crystal; method; electron barrier [eV]
TiN(001) on ZrO2(111) (baddeleyite structure); ML-r2SCAN+rVV10 with HSE06 band edges; 0.75